compound  symmetry  system  functional  remark  result
La2Zn2Al  Cmmm  -  ML-r2SCAN  -  unscreened plasma frequency 3.9 eV
Mg0.75Zn0.25S/Mg0.9375Cd0.0625S (substrate: Zn0.25Mg0.75S(110))  -  -  ML-HSE06 with spin–orbit coupling  this method failed a lab check  band offset VBM(Zn0.25Mg0.75S) − VBM(Cd0.0625Mg0.9375S) 0.1 eV
ordered W0.875Mo0.125S2  P-6m2, #187  S_W, in the growth that favours it most  ML-r2SCAN+rVV10 with HSE06 band edges  further charges may be stable  defect formation energy with EF halfway between the VBM and CBM 3.5 eV
Fm-3m NaI (100) with a P63/mmc Ti2AlN (10-10) overlayer  -  -  ML-r2SCAN+rVV10  this method failed a lab check  work of separation per unit area 0.3 J/m²
La3Gd3YLuO8F8  P1  (001) surface  ML-r2SCAN  -  IP 5.7 eV
a-SiO2/a-HfO2 interface with BeO_x interlayer (Be dose 3.6×10¹⁴ cm⁻²)  -  -  ML-r2SCAN  a learned potential made the glass; this method failed a lab check; the HfO2 is largely crystalline  ΔVT 0.05 V
WB–ZnO (10-10) interface  -  -  ML-r2SCAN with HSE06 band edges  this method failed a lab check  electron injection barrier 0.0 eV
amorphous (Zr0.45Hf0.36Si0.19)O2  -  -  ML-r2SCAN with HSE06's shift  a learned potential made the glass; this method failed a lab check  predicted Tauc gap 5.3 eV
C14H13N3O8  P-1, #2  -  ML-GW (G0W0@r2SCAN)  -  predicted Eg 4.5 eV
K-terminated KMgF3 (001)–Cr (110) interface  -  -  ML-r2SCAN+rVV10 with HSE06 band edges  -  electron injection barrier 4.3 eV
(0001) Tb2ThB6C3 surface  R-3m, #166  -  an ML model of the study of adsorption in HSE06 (starting from r2SCAN's structures)  -  HSE06-calculated oxygen adsorption energy ΔE_O -2.6 eV
Ag3Sb–ZnS (110) interface  -  -  ML-r2SCAN  -  specific interface energy γi 0.8 J/m²